Sc20V3Ag4Bi2N6 (space group Imma) by ML-r2SCAN meta-GGA -> shear modulus 63 GPa